Machine-learning estimates, not calculations

1. Ni3C (01-12)/Bi2GeTe4 (0001) interface: ML-r2SCAN+rVV10 (remark: this method failed a lab check: work of separation) work of separation 1.67 J/m^2
2. TmIn3 (100)/NaF (100) interface: ML-r2SCAN+rVV10 (remark: this method failed a lab check: work of separation) work of separation 0.69 J/m^2